Surrogate-model predictions

* α-Al2O3, gallium in place of one aluminum atom paired with nitrogen on the oxygen site: ML-HSE06 (remark: shallow levels aren't counted) (+4/+3) level measured from the valence band maximum 0.11 eV